Sr2Nb6CuSi6AgRh6 [Pm] was studied in ML-r2SCAN, quasi-harmonic to first order, where its αV/3 at 300 K (r2SCAN) equals 7.6 ppm/°C.
Within ML-r2SCAN, Hf3Ni on amorphous HfSiO4 (remark: a learned potential made the glass; this method failed a lab check) is found to have an effective work function of 3.91 eV.
monoclinic TlAgPbAs₂S₅ [P2₁/m] was studied in ML-r2SCAN, where its static k value equals 25.8.
rhombohedral K₂BaMgO₃ (potassium barium magnesium oxide) [R3̄m] was studied in ML-rev-vdW-DF2, where its formation energy equals -2.03 eV per atom.